Machine-learning estimates, not calculations

The silicon–indium complex (SiC–InC) in 4H-SiC in P6_3mc, No. 186 was studied in surrogate HSE, where its binding energy (positive if they attract) (In_C(+2) + Si_C(+1) → In_C–Si_C(+3)) equals 0.72 eV.
Within estimated HSE, Ge on Hf's site next to In on Zr's site in HfZrO4 in Pc (an ordered alloy) is found to have a binding energy (positive if they attract) (Ge_Hf(+1) + In_Zr(0) → Ge_Hf–In_Zr(+1)) of 0.34 eV.
Be on Ga's site next to Te on As's site in zinc-blende GaAs in F-43m was studied in ML-estimated HSE, where its binding energy (positive if they attract) (Be_Ga(-1) + Te_As(+1) → Be_Ga–Te_As(0)) equals 0.48 eV.
The tellurium–lithium complex (TeO–LiGe) in alpha-quartz GeO2 was studied in estimated HSE, where its binding energy (positive if they attract) (Fermi level at the host's own trapped hole's level) equals 6.57 eV.
The chromium–copper complex (Cr_i–Cu_Ga) in α-GaN was studied in ML-estimated HSE, where its binding energy (positive if they attract) (Cu_Ga(0) + Cr_i(+2) → Cu_Ga–Cr_i(+2)) equals 2.44 eV.
The copper–boron complex (Cu_i–B_C) in C in Fd-3m, No. 227 was studied in surrogate HSE, where its binding energy (positive if they attract) (Fermi level at the conduction band's bottom) equals -0.39 eV.
Within surrogate HSE, the nickel–fluorine complex (Ni_i–F_O) in MgO in Fm-3m, No. 225 is found to have a binding energy (positive if they attract) (between neutral defects) of 0.63 eV.
Within ML-estimated HSE, the lithium–indium complex (LiGa–InGa) in monoclinic Ga2O3 is found to have a binding energy (positive if they attract) (Fermi level at the host's own trapped hole's level) of 0.09 eV.